Estimates from a network trained on simulations:

ML-r2SCAN+rVV10 predicts that a film of BaSnF₆ (112̄0) [R3̄] on SnO₂ (101) [P4₂/mnm] (remark: this method failed a lab check) has a work of separation of 0.98 J/m².
ML-r2SCAN+rVV10 gives a film of AgAlSe₂ (110) [I4̄2d] on CaF₂ (111) [Fm3̄m] (remark: this method failed a lab check) a work of separation of 0.62 J/m².